Estimates, from a fitted model

Importantly, the ML-estimated longitudinal sound velocity of SmRu4N12 is 6.5 km/sec.